Output of a DFT surrogate for known or invented materials (not simulated directly)

ML-HSE06 gives amorphous S-As-Si (38 at.% As and 13 at.% Si, balance S) (remark: a learned potential made the glass) a predicted energy gap excluding band tails of 2.63 eV. ML-r2SCAN+D3 gives amorphous Si-Ge (39 at.% Ge, balance Si) (remark: a learned potential made the glass) a predicted energy gap excluding band tails of 1.66 eV.